CsK2Au3As2 (space group R-3m), interstitial K by an ML model of the study of a defect (r2SCAN+rVV10, against HSE06's band edges) (remark: further charges may be stable) => mid-gap defect formation energy in the most favourable chemical-potential limit 1.5 eV
RaCrO3 (space group Pm-3m), (100) surface by ML-RPBE => RPBE-calculated hydrogen adsorption energy ΔE_H* -0.8 eV
melt-quenched amorphous Ba<sub>0.7</sub>Ta<sub>0.3</sub>O<sub>1.45</sub> by ML-r2SCAN with HSE06's shift (remark: a learned potential made the glass; this method failed a lab check) => estimated E<sub>g</sub> (Tauc) 4.8 eV
BaAmGa2HgO6 (space group C2/c), (110) surface, from the bulk band edges by ML-r²SCAN => ionisation energy 3.8 eV
Li2Sn2Pb4S5O3 (space group Cc) by ML-r2SCAN+rVV10 => isotopically pure average lattice thermal conductivity at 300 K (r2SCAN, BTE) 0.7 W/mK
Al<sub>2</sub>C<sub>5</sub>Li<sub>2</sub>MgN<sub>10</sub> (space group C222, No. 21) by ML-DD-RSH-CAM with spin-orbit coupling => estimated VBM–CBM gap 6.9 eV
Cd<sub>35</sub>MnSe<sub>12</sub>Te<sub>24</sub> (space group P-4m2, No. 115) by ML-r2SCAN+rVV10 => formation energy per atom -0.6 eV atom⁻¹
β-Al<sub>0.5</sub>In<sub>0.5</sub>GaO<sub>3</sub>/β-(Al<sub>0.125</sub>Ga<sub>0.875</sub>)<sub>2</sub>O<sub>3</sub> heterojunction on β-Al<sub>0.25</sub>Ga<sub>1.75</sub>O<sub>3</sub>(−201) by an ML model of a dielectric-dependent hybrid + SOC (remark: this method failed a lab check) => valence band offset ΔE<sub>v</sub> (positive if lower in the second layer) 0.4 eV
CsH<sub>3</sub>Li<sub>12</sub>O<sub>16</sub>Si<sub>4</sub> (space group P2<sub>1</sub>, No. 4) by ML-r²SCAN => elastic shear modulus 38 GPa
InGaP (In content 43.75%)/InAlP (In content 25%) heterojunction on GaAs(110) by ML-HSE06 + SOC (remark: this method failed a lab check) => conduction band offset ΔE<sub>c</sub> (positive if lower in the first layer) -0.1 eV
B<sub>9</sub>CaN (space group R-3m, No. 166) by ML-HSE => estimated VBM–CBM gap 1.7 eV
Ga<sub>2</sub>N<sub>2</sub>Sr (space group P2/m, No. 10), carriers: holes by ML-HSE06 with spin-orbit coupling where it matters, averaged at 300 K, over all directions => HSE06 mean hole effective mass m<sub>h</sub>* 0.6 m_e
Ba<sub>6</sub>Se<sub>5</sub>Te (space group C2/m, No. 12) by ML-r2SCAN+rVV10 => elastic shear modulus 23 GPa
KNaNbO<sub>5</sub>Pr (space group P4/nmm, No. 129) by ML-GW (G0W0@r2SCAN) (remark: 4f levels left out) => estimated VBM–CBM gap 5.7 eV
Ag<sub>4</sub>Mg<sub>2</sub>SrZn (space group R-3m, No. 166) by ML-r²SCAN => elastic shear modulus 19 GPa
Ag2HgSnTe4 (space group I-42m) by ML-r2SCAN+D4 => formation energy per atom -0.1 eV atom⁻¹
melt-quenched amorphous As<sub>0.22</sub>Sb<sub>0.42</sub>Se<sub>0.36</sub> by ML-r2SCAN+rVV10 (remark: a learned potential made the glass) => material density 5.4 g/cm^3
Bi4Ti3O12 (space group I4/mmm) by ML-HSEsol (remark: without LO-TO splitting) => top zone-centre optical mode 800 cm^-1
Ba<sub>2</sub>CuO<sub>3</sub> (1 1 0) surface (space group Immm, No. 71) by ML-r2SCAN+U => surface formation energy 0.6 J/m²
InNaTe<sub>2</sub> (space group I-42d, No. 122) by ML-r2SCAN+rVV10 (remark: without LO-TO splitting) => top zone-centre optical mode 194 cm^-1
Cu2MnGaS4 (space group I-42m) by ML-r²SCAN => estimated VBM–CBM gap 0.0 eV
Dy2Fe3Si (space group R-3m) by ML-r²SCAN => bulk elastic modulus 100 GPa
Cr<sub>2</sub>Mg<sub>3</sub>Mn<sub>9</sub>Ni<sub>4</sub>O<sub>24</sub> (space group C2, No. 5) by ML-HSE => estimated VBM–CBM gap 1.9 eV
Co<sub>4</sub>Fe<sub>2</sub>Ni<sub>2</sub>RhSc<sub>9</sub> (space group I4mm, No. 107) by ML-r²SCAN => bulk elastic modulus 103 GPa
titanium nitride (100) deposited on Bi<sub>12</sub>GeO<sub>20</sub> (110) by ML-r2SCAN+rVV10 with HSE06 band edges (remark: this method failed a lab check) => n-type barrier height 0.5 eV
As<sub>14</sub>BiFe<sub>2</sub>Ni<sub>7</sub>O<sub>8</sub> (space group Imm2, No. 44) by ML-HSE => estimated VBM–CBM gap 0.0 eV
trimanganese silicide/alumina stack by ML-r²SCAN (remark: a learned potential made the glass; this method failed a lab check) => effective metal work function 4.2 eV
AgF<sub>5</sub>Rb (space group F-43m, No. 216) by ML-r²SCAN => estimated VBM–CBM gap 0.0 eV
CoNi<sub>4</sub>Pt<sub>3</sub> (1 1 0) surface (space group C2/m, No. 12) by ML-r²SCAN => surface formation energy 2.2 J/m²
aluminum (110)–single-layer platinum disulfide interface by ML-r2SCAN+rVV10 => unrelaxed work of separation W<sub>sep</sub> 1.0 J/m²
Fr3Mn2Ga3CuF18 (space group P21/c) by ML-r2SCAN+U and HSE06 => optical permittivity ε<sub>opt</sub> 2.2
silver oxide (110) on HgCdTe<sub>2</sub> (100) [zincblende (110)] by ML-r2SCAN+rVV10 (remark: this method failed a lab check) => interface separation energy 1.0 J/m²